Output of a DFT surrogate for possibly hypothetical materials:

According to ML-r2SCAN meta-GGA, MgNa2O4Pt (No. 10) (T = 300 K) has a median lifetime (heat carriers) of 11 ps.

At the ML-r2SCAN meta-GGA level, Li3NO4 (No. 31) (T = 300 K) shows a median lifetime (heat carriers) of 9 ps.